Machine-learning estimates, not calculations

formula; symmetry; case; functional; remark; result
monoclinic indium gallium zinc oxide; P2/m, No. 10; (B_Ga + Sr_In) complex, atomically ordered alloy; estimated HSE06 hybrid DFT; shallow levels aren't counted; trap level Et − Ev (+/0) 0.34 eV
zircon-type hafnium orthosilicate; -; (B_Si + Be_i) complex; ML-estimated HSE06 hybrid DFT; shallow levels aren't counted; trap level Et − Ev (+/-) 5.76 eV